Values estimated by a neural network for real and hypothetical materials

ML-r2SCAN meta-GGA run on ordered Mg0.2Cd0.8O (space group P2/c, monoclinic), at 300 kelvin finished: lattice thermal conductivity κ_L for 100 nm grains = 3.04 W m⁻¹ K⁻¹